Surrogate-model predictions

Calculations on Ni on Hf's site next to W on Hf's site in HfO2 in Pca21 with ML-predicted HSE06 hybrid DFT (remark: shallow levels aren't counted) yield a transition level above valence band (+2/+1) of 1.26 eV. Calculations on C on Zn's site next to Sn on Zn's site in wurtzite ZnO in P63mc with ML-predicted HSE06 hybrid DFT (remark: shallow levels aren't counted) yield a transition level above valence band (+2/+1) of 2.23 eV. With estimated HSE06 hybrid DFT, we obtain for the tellurium-aluminum pair (Te_O–Alᵢ) in α-Al₂O₃ in R3̄c (remark: shallow levels aren't counted) a transition level above valence band (+5/+3) of 0.92 eV.